Estimated by a model fitted to DFT

Al(001) on top of MoB2(10−14) (rhombohedral MoB2 structure) | estimated r2SCAN+rVV10 (remark: this method has passed no lab check, and failed one on pairs that react) | ideal work of separation: 2.86 J m⁻²
tetragonal RbN3(001)/cubic Li2Te(110) | estimated r2SCAN+rVV10 | ideal work of separation: 0.55 J m⁻²
P42/mnm MoO2(101) on I-42d CdSnAs2(101) | estimated r2SCAN+rVV10 (remark: this method failed a lab check: work of separation) | ideal work of separation: 0.66 J m⁻²
Sr(001) on BeO(11−20) (wurtzite structure) | estimated r2SCAN+rVV10 (remark: this method failed a lab check: a work of adhesion's change between two substrates) | ideal work of separation: 0.47 J m⁻²
Pnma LaLuO3(100) on Fd-3m Mg2GeO4(110) | estimated r2SCAN+rVV10 | ideal work of separation: 2.98 J m⁻²
cubic YMg(111)/orthorhombic PtGe2(101) | estimated r2SCAN+rVV10 | ideal work of separation: 3.03 J m⁻²
P-3m1 ZrTe2(0001) on C2/m As2Te3(100) | estimated r2SCAN+rVV10 (remark: this method failed a lab check: work of separation) | ideal work of separation: 0.22 J m⁻²
TiSi2(001) [Cmcm]/hexagonal Sr(10-11) | estimated r2SCAN+rVV10 | ideal work of separation: 1.52 J m⁻²
cubic Pd3Sn(100)/anti-ThCr2Si2-type Gd2BiO2(001) | estimated r2SCAN+rVV10 | ideal work of separation: 3.5 J m⁻²
Pm-3m YAg(111) on P6/mmm SrAg5(0001) | estimated r2SCAN+rVV10 | ideal work of separation: 2.07 J m⁻²
Fe(110) on LaScO3(001) (orthorhombic perovskite structure) | estimated r2SCAN+rVV10 (remark: this method failed a lab check: a work of adhesion's change between two substrates) | ideal work of separation: 1.75 J m⁻²
P63/mmc Ta2AlC(0001) on Pm-3m ZrIr3(100) | estimated r2SCAN+rVV10 | ideal work of separation: 7.07 J m⁻²
Pm-3m LuPd(100) on Fm-3m HfB12(100) | estimated r2SCAN+rVV10 | ideal work of separation: 4.31 J m⁻²
orthorhombic Cr3C2(100)/L10 NbIr(110) | estimated r2SCAN+rVV10 | ideal work of separation: 5.52 J m⁻²
Na(110) on top of V-ended V2AlC(0001) (211 MAX structure) | estimated r2SCAN+rVV10 (remark: this method has passed no lab check, and failed one on pairs that react) | ideal work of separation: 1.49 J m⁻²
orthorhombic LaRh(010)/orthorhombic NiSi(111) | estimated r2SCAN+rVV10 | ideal work of separation: 2.48 J m⁻²
hexagonal Be(10-10)/rhombohedral RbLuSe2(10-14) | estimated r2SCAN+rVV10 (remark: this method failed a lab check: work of separation) | ideal work of separation: 0.69 J m⁻²
cubic Mo3Ge(111)/C15 NdMg2(111) | estimated r2SCAN+rVV10 | ideal work of separation: 3.11 J m⁻²
orthorhombic Cr3C2(101)/rhombohedral MoS2(0001) | estimated r2SCAN+rVV10 (remark: this method failed a lab check: work of separation) | ideal work of separation: 1.12 J m⁻²
monoclinic TaON(100)/tetragonal Ba4Sb2O(001) | estimated r2SCAN+rVV10 | ideal work of separation: 0.97 J m⁻²
CsCl-type YbIn(100)/tetragonal ZrH2(101) | estimated r2SCAN+rVV10 | ideal work of separation: 1.77 J m⁻²
tetragonal MoSi2(101)/trigonal Ag2F(01-11) | estimated r2SCAN+rVV10 | ideal work of separation: 2.07 J m⁻²
cubic SrSe(100)/cubic BP(100) | estimated r2SCAN+rVV10 | ideal work of separation: 1.5 J m⁻²
tetragonal Ba2HfS4(001)/TiO2(110) [P4_2/mnm] | estimated r2SCAN+rVV10 | ideal work of separation: 0.61 J m⁻²
α-Al(110)/orthorhombic InGaN2(010) [wurtzite (10-10)] | estimated r2SCAN+rVV10 (remark: this method failed a lab check: work of separation) | ideal work of separation: 2.37 J m⁻²
C49 ZrSi2(010)/hexagonal Hf(0001) | estimated r2SCAN+rVV10 | ideal work of separation: 4.61 J m⁻²
orthorhombic Ag3Sn(100)/AlB2-type ThNi2(10-11) | estimated r2SCAN+rVV10 | ideal work of separation: 2.17 J m⁻²
CuAu(101) on top of CdF2(110) (fluorite structure) | estimated r2SCAN+rVV10 (remark: this method failed a lab check: a work of adhesion's change between two substrates) | ideal work of separation: 0.91 J m⁻²
WC-type ZrTe(11-20)/orthorhombic Ni3B(001) | estimated r2SCAN+rVV10 | ideal work of separation: 2.81 J m⁻²
face-centered cubic Ag(110)/rhombohedral LaCuO3(11-20) | estimated r2SCAN+rVV10 | ideal work of separation: 1.6 J m⁻²
bcc Na(100)/rhombohedral RbLuSe2(0001) | estimated r2SCAN+rVV10 (remark: this method failed a lab check: work of separation) | ideal work of separation: 0.47 J m⁻²
Fm-3m Au(100) on I-42d CdGeAs2(100) | estimated r2SCAN+rVV10 (remark: this method failed a lab check: work of separation) | ideal work of separation: 1.51 J m⁻²